Estimates, from a fitted model

# ML-estimated bandgap [electron-volts]; ML-estimated ΔH_f [eV atom⁻¹]; ML-estimated mean atomic volume [Å³]; ML-estimated total thermal conductivity [W/(m K)]
CuGeS3 is 2.04 -0.41 20.7 2.41
Fe2GeSe4 is 0.58 -0.38 21.4 2.11
Mg₃Sb₀.₅₆Bi₁.₄₄ is 0.14 -0.38 27.2 1.21
KGa₀.₀₃Y₀.₉₇GeS₄ is 3.13 -1.46 25.1 1.50
Mo₀.₉₂W₀.₀₈Se₂ is 1.49 -0.78 20.0 26.4
Na₁₆ScFe₃O₁₄ is 2.50 -1.82 14.29 2.97
LiFe₀.₆Ga₀.₄O₂ is 2.32 -2.09 9.23 5.5
Ge₅Te₄O is 0.65 -0.31 26.0 1.03
S₁.₅₂Sb₂Se₁.₄₈ is 1.38 -0.27 25.5 1.00
KIn₀.₉Ga₀.₁S₂ is 3.07 -1.15 27.2 1.64
K3NbTe4 is 1.80 -0.90 38.6 0.84
Cu₀.₉₉La₀.₀₁O is 1.32 -0.82 10.53 6.0
SbSiSe3 is 1.18 -0.39 26.5 1.15
CsBiSeO is 1.43 -1.13 29.7 0.60
ZrTeO (P4/nmm) is 1.23 -2.37 20.3 4.71
RbSmGeS4 is 3.14 -1.48 26.6 1.08
CsBi₃Te₅ is 0.16 -0.38 37.7 0.71
AgHg₂InTe₄ (I4̄2m) is 0.17 -0.23 33.0 1.05
Sn₂SbS₁.₉₇Se₀.₀₃I₃ is 1.61 -0.40 32.8 0.55
HfO₉S₂Ti₃Yb₂ is 2.13 -3.22 13.20 2.65
CdAgSbS4 is 1.85 -0.35 23.2 0.69
Zr0.99Nb0.01Se2 is 1.09 -1.50 25.0 5.8
BiOBr₀.₃₅I₀.₆₅ is 1.82 -1.07 23.1 0.90
TiSe₁.₈₄S₀.₁₆ is 0.07 -1.24 21.5 2.66
NaY₀.₄Ho₀.₆S₂ is 3.83 -2.11 22.5 2.88
NaBiSeO is 1.09 -1.11 20.6 0.92
Ta6MnV6Sn3Se34 is 0.40 -0.69 22.8 1.34
CsScTe₂ (R3̄m) is 1.77 -1.47 35.6 1.20
Ba₀.₉₅Rb₀.₀₅Bi₂Co₄O₁₀ (P1̄) is 1.13 -1.55 13.00 2.40
LiAl₃Sn₂O₈F₂ is 5.36 -2.85 10.74 4.39
Si₂P₃Ru is 1.24 -0.49 15.88 11.6
Ir(GeP)3 is 1.30 -0.44 17.39 10.4